- CsCdBr3 in P63/mmc, Mg on Br's site: ML-DD-RSH-CAM (remark: further charges may be stable) E(0/-) - E_VBM 4.37 eV